Estimates from a network trained on simulations for materials that may not exist.

ML-HSE06+SOC gives In0.4375Ga0.5625As/In0.5625Al0.4375P on AlAs(001) (remark: this method failed a lab check) a ΔEc (In₀.₅₆₂₅Al₀.₄₃₇₅P relative to In₀.₄₃₇₅Ga₀.₅₆₂₅As) of 0.57 eV. ML-HSE06+SOC predicts that Ge/Al0.25Ga0.75As0.75Sb0.25 on Si0.4375Ge0.5625(001) (remark: this method failed a lab check) has a ΔEc (Al₀.₂₅Ga₀.₇₅As₀.₇₅Sb₀.₂₅ relative to Ge) of 0.10 eV. ML-evGW0 predicts that In₂GeTe (space group I4̄2d, No. 122) has a predicted energy band gap of 0.49 eV. ML-r2SCAN meta-GGA gives the (101̄0) Ca₈Zn₇BeO₁₆ surface (space group P6₃/mmc, No. 194) an IP of 4.53 eV. ML-HSE06 hybrid DFT gives MgZn3S4 (space group P3m1) a predicted energy band gap of 3.51 eV. ML-r2SCAN+rVV10 with HSE06 band edges gives ScB₂(101̄1) (P6/mmm) on top of Cu₂MgSiS₄(110) (Pmn2₁) (remark: this method failed a lab check) an n-type Schottky barrier height of 1.55 eV. ML-r2SCAN+U gives Y7Fe8VTe8O48 (space group P-1) a modulus of elasticity in shear of 75 GPa. ML-r2SCAN with HSE06 band edges predicts that Te at the P position (Te_P) in MgHgSi₂P₄ (space group I4̄, No. 82) (in the growth limit that most favours this defect) (remark: further charges may be stable) has a defect formation energy with EF halfway between the VBM and CBM of 1.11 eV.